formula; symmetry; case; functional; remark; trap level Et − Ev (0/+) [eV]
YCuSe2; C2/m; Mn on Y's site; ML-r²SCAN with HSE06 band edges; further charges may be stable; 0.12
Ba2CaBi2; Cmc21; O on Bi's site; ML-r²SCAN+rVV10 with HSE06 band edges; further charges may be stable; 0.97